Estimates from a network trained on simulations for known or invented materials (not calculations).

Formula & Space group & Functional & Electronic band gap at the r2SCAN+SOC level [eV] \\
\hline
C8H12P2S4 & P4/mbm & ML-r2SCAN + SOC & 3.4 \\
Rb3Ag6AsP2Se12 & I-42m & ML-r2SCAN + SOC & 0.7 \\
AgPbBiTe3 & P3m1 & ML-r2SCAN + SOC & 0.1 \\
trigonal K2SnW6O21 & #147 & ML-r2SCAN + SOC & 3.1 \\
C6H6N4O3Pb & P21/c & ML-r2SCAN + SOC & 2.4 \\
tetragonal Cs2Pb2Se3 & #142 & ML-r2SCAN + SOC & 0.9 \\
orthorhombic C5H5Br2N & #29 & ML-r2SCAN + SOC & 2.7 \\
CsKPdSe2 & Imm2 & ML-r2SCAN + SOC & 1.0 \\
monoclinic Na(NH3)2Cl & #15 & ML-r2SCAN + SOC & 5.1 \\
C24H16FeN10Se2 & P-1 & ML-r2SCAN + SOC & 1.2 \\
triclinic B3H9C13NCl9 & #2 & ML-r2SCAN + SOC & 3.0 \\
C6H14FNO5 & P21 & ML-r2SCAN + SOC & 6.0 \\
monoclinic PC13S6N6F18 & #14 & ML-r2SCAN + SOC & 0.7 \\
rhombohedral TiSb(VO4)3 & #161 & ML-r2SCAN + SOC & 2.7 \\
C6H3BrF5N & Pma2 & ML-r2SCAN + SOC & 4.5 \\
KPuInBr2Cl2O2 & C2/m & ML-r2SCAN + SOC & 1.0 \\